| Crystal | Space group | Functional | Absorption cross section per unit volume of a small sphere in water from 400 to 700 nm [μm²/μm³] |
|---|---|---|---|
| Al$_{6}$Hg$_{7}$Ge$_{14}$Mo$_{3}$ | C222 | ML-DFT-r2SCAN | 8.59 |
| SbSi$_{4}$ | I4/m | ML-DFT-r2SCAN | 7.71 |
| Pd2ZnCs | Cmcm, #63 | ML-DFT-r2SCAN | 20.7 |
| Hf$_{3}$Zr$_{3}$LaPd$_{8}$ | R$\bar{3}$m | ML-DFT-r2SCAN | 20.0 |
| NbPd14Sb | P4/mmm | ML-DFT-r2SCAN | 13.4 |
| La$_{9}$Y$_{3}$Mg$_{6}$AlAg$_{2}$ | Cmmm | ML-DFT-r2SCAN | 21.1 |
| Mn$_{4}$Zn$_{15}$Co$_{2}$Rh | I4mm | ML-DFT-r2SCAN | 13.9 |
| CoBa$_{2}$MgRu | P4/mmm | ML-DFT-r2SCAN | 20.9 |
| Sc$_{3}$IrPd$_{2}$Sn$_{3}$ | P$\bar{6}$2m | ML-DFT-r2SCAN | 11.7 |
| Pd$_{2}$AuGa | I4/mmm | ML-DFT-r2SCAN | 20.1 |
| SrMg$_{2}$Ag$_{3}$ | Cmcm | ML-DFT-r2SCAN | 26.7 |
| CaWB3 | P21/m | ML-DFT-r2SCAN | 15.7 |
| CrNi$_{2}$Rh | P4/mmm | ML-DFT-r2SCAN | 8.51 |
| Co2Pd9Pt | P4/mmm | ML-DFT-r2SCAN | 14.2 |
| Y$_{3}$Nb$_{3}$Ga$_{7}$Si$_{12}$B$_{3}$ | P$\bar{6}$m2 | ML-DFT-r2SCAN | 9.1 |
| Mg6Rh2Ir | P1 | ML-DFT-r2SCAN | 19.3 |
| SrLaMgMn2Zn10Ga | P4/nmm | ML-DFT-r2SCAN | 13.5 |
| Ba$_{3}$Ni$_{4}$Au$_{4}$ | I$\bar{4}$3m | ML-DFT-r2SCAN | 21.2 |
| Ni$_{6}$GaAl$_{5}$ | Cmmm | ML-DFT-r2SCAN | 19.5 |
| La2Os3Ga5 | Ibam | ML-DFT-r2SCAN | 13.3 |
| CaRh$_{3}$Sn$_{2}$ | P4/mmm | ML-DFT-r2SCAN | 20.9 |
| MgIrPtZn | F$\bar{4}$3m | ML-DFT-r2SCAN | 19.6 |
| Ni5OV4 | Immm | ML-DFT-r2SCAN | 9.9 |
| CaAgNd$_{2}$Ge | Imm2 | ML-DFT-r2SCAN | 20.0 |
| Li5Pd3 | Cmmm | ML-DFT-r2SCAN | 25.6 |
| HoB2 | P6/mmm | ML-DFT-r2SCAN | 16.6 |
| Ca$_{2}$SmZn$_{9}$Ga$_{6}$ | Cmcm | ML-DFT-r2SCAN | 9.4 |
| TbMnCu | P$\bar{3}$m1 | ML-DFT-r2SCAN | 20.6 |
| TiVCu | Imma | ML-DFT-r2SCAN | 13.3 |
| Sc$_{9}$Ga$_{2}$GeAs$_{3}$ | Cmcm | ML-DFT-r2SCAN | 15.6 |
| Hf3Co2Au3 | P-62m | ML-DFT-r2SCAN | 13.8 |
| ordered Ba$_{0.5}$Sr$_{2.5}$Zn$_{2}$ | P4/mmm | ML-DFT-r2SCAN | 42.8 |